These calculated values have been blurred a little, so none is exact

{"compound": "4H-SiC", "system": "substitutional Ti on the Si site paired with a single Si atom replacing C at nearest-neighbour distance", "method": "approximate HSE06", "ε(0/-1) referenced to the valence band edge [eV]": 2.4}
{"compound": "rutile SnO2", "system": "Al_Sn-V_O complex", "method": "approximate HSE06", "remark": "at or just beyond a band edge in HSE06", "+1/0 level, VBM-referenced [eV]": 2.61}
{"compound": "ZrSiO4", "space_group": "I41/amd", "system": "La on Zr's site next to N on O's site", "method": "approximate HSE06", "remark": "La_Zr–N_O(+5) may not be converged; La_Zr–N_O(+4) may not be converged; the host may rearrange around La_Zr–N_O(+4); the host may rearrange around La_Zr–N_O(+5)", "+5/+4 level, VBM-referenced [eV]": -0.16}
{"compound": "alpha-Al2O3", "system": "substitutional Ga on the Al sublattice paired with an extra, interstitial H atom", "method": "approximate HSE06", "remark": "some electrons of Ga_Al–H_i(-2) may be the host's own; Ga_Al–H_i(-3) has rearranged away from the named sites; some electrons of Ga_Al–H_i(-3) may be the host's own", "-2/-3 ionization level above the VBM [eV]": 7.5}
{"compound": "bixbyite Sc2O3", "system": "Al substituting for Sc", "method": "approximate HSE06", "transition level above valence band (+1/0) [eV]": 0.72}
{"compound": "α-quartz SiO2", "system": "Zr on Si's site next to a vacancy of O", "method": "approximate HSE06", "transition level for 0/-1 relative to the VBM [eV]": 6.39}
{"compound": "HfZrO4", "space_group": "Pc", "system": "single Sc atom replacing Hf adjacent to a single Y atom replacing Zr, an ordered alloy", "method": "approximate HSE06", "remark": "the host may rearrange around Sc_Hf–Y_Zr(+2); the host may rearrange around Sc_Hf–Y_Zr(+1)", "thermodynamic charge transition level (+2/+1) from the valence band [eV]": 0.35}
{"compound": "monoclinic HfO2", "system": "Y substituting for Hf and the Ti_Hf substitutional defect side by side", "method": "approximate HSE06", "-2/-3 charge-state transition energy above the VBM [eV]": 5.64}
{"compound": "rhombohedral LaAlO3", "system": "complex of substitutional F on the O sublattice and N in place of one O atom", "method": "approximate HSE06", "transition level for +1/0 relative to the VBM [eV]": 2.27}
{"compound": "silicon", "system": "interstitial C as a nearest neighbour of one O atom in an interstitial position", "method": "approximate HSE06", "transition level above valence band (+1/0) [eV]": 0.19}
{"compound": "wurtzite AlN", "space_group": "P63mc", "system": "nearest-neighbour pair of an interstitial N atom and substitutional S on the N site", "method": "approximate HSE06", "remark": "the host may rearrange around S_N–N_i(-2)", "thermodynamic 0/-2 level above the valence band [eV]": 4.42}
{"compound": "2H-MoS2", "system": "selenium substituting for sulfur paired with a V_Mo vacancy", "method": "approximate HSE06", "remark": "Se_S–v_Mo(-3) may not be converged", "transition level above valence band (-2/-3) [eV]": 1.49}